Values estimated by a neural network for materials that may not exist (not simulated directly).

Compound; Space group; Method; mh* [m_0]
thallium uranium oxide (TlUO6); P-31c; ML-r2SCAN+U; 3.17